Within ML-r2SCAN and r2SCAN+rVV10, MnZnTe2 in P-4m2, #115 is found to have a static k value of 9.6.
Ca3V2O8 (calcium orthovanadate) in P21/c, #14 was studied in ML-r2SCAN meta-GGA, where its static k value equals 10.7.
ZnInGaO4 in Imma was studied in ML-r2SCAN, with HSE06's ε∞, where its static k value equals 10.6.
ZnCaBiSbO6 in R3, #146 was studied in ML-r2SCAN meta-GGA, where its static k value equals 25.2.
Within ML-r2SCAN meta-GGA, MgBe3O4 in I-42m, #121 is found to have a static k value of 7.2.
K2PtCl4 (potassium tetrachloroplatinate(II)) in P4/mmm, #123 was studied in ML-r2SCAN and r2SCAN+rVV10, where its static k value equals 4.57.
Within ML-r2SCAN and HSE06, BaGa2O4 in P6322 is found to have a static k value of 12.1.
Li8Nb2O9 in P-1, #2 was studied in ML-r2SCAN meta-GGA, where its static k value equals 20.2.
Within ML-r2SCAN meta-GGA, BeGa2Si2SeO7 in C2/m, #12 is found to have a static k value of 7.5.
ordered CdTe0.75Se0.25 in Pmm2, #25 was studied in ML-r2SCAN and r2SCAN+rVV10, where its static k value equals 10.5.
Within ML-r2SCAN+U+rVV10 and HSE06, AgNaO4 in Pmc21 is found to have a static k value of 6.50.
MnGa(PO4)2 in P-1 was studied in ML-r2SCAN+U and HSE06, where its static k value equals 8.7.
Within ML-r2SCAN and r2SCAN+rVV10, ordered In2Se1.5S1.5 in Cc, #9 is found to have a static k value of 11.8.
Ga3SiCN3 in Pmn21 was studied in ML-r2SCAN meta-GGA, where its static k value equals 9.9.
Within ML-r2SCAN meta-GGA, NbV3Ag6S4O25 in P21, #4 is found to have a static k value of 11.1.
Within ML-HSE06 hybrid DFT, FeHfTaO6 in P212121, #19 is found to have a static k value of 33.6.
Within ML-r2SCAN meta-GGA, SrNiC2 in Amm2, #38 is found to have a static k value of 16.7.
ZnSnO2F2 in Pmma, #51 was studied in ML-r2SCAN meta-GGA, where its static k value equals 11.0.
ZnGaBTe2Se2 in P1 was studied in ML-r2SCAN and r2SCAN+rVV10, where its static k value equals 10.6.
Cs2Tl2Ag2P4S13 in Pmmn was studied in ML-r2SCAN and r2SCAN+rVV10, where its static k value equals 10.7.
Cu3ZrO5 in P2/c was studied in ML-r2SCAN meta-GGA, where its static k value equals 16.8.
Within ML-r2SCAN+U and HSE06, GaLiF6 in R-3, #148 is found to have a static k value of 6.27.
Pb5ZrGe4O15 in Cmm2 was studied in ML-r2SCAN meta-GGA, where its static k value equals 33.9.
MgV3Fe2O7 in P21/m was studied in ML-r2SCAN+U and HSE06, where its static k value equals 13.2.
C7H12AgNO3S in C2 was studied in ML-HSE06 hybrid DFT, where its static k value equals 4.13.
Rb6ZnTe4O15 in Pnma, #62 was studied in ML-r2SCAN+U, with HSE06's ε∞, where its static k value equals 8.7.
CrNi2WO6 in R3, #146 was studied in ML-r2SCAN+U and HSE06, where its static k value equals 16.7.
Within ML-r2SCAN+rVV10 and HSE06, Tl2MnS2 in Ibam, #72 is found to have a static k value of 22.0.
ordered Sc0.25Al0.75N in P63mc, #186 was studied in ML-r2SCAN meta-GGA, where its static k value equals 9.8.
KLi2NbSi4O12 in C2, #5 was studied in ML-r2SCAN meta-GGA, where its static k value equals 8.0.
MgTcGeO5 in Pnma, #62 was studied in ML-r2SCAN and HSE06, where its static k value equals 12.8.
Within ML-r2SCAN meta-GGA, InSbS4 in Imma, #74 is found to have a static k value of 13.4.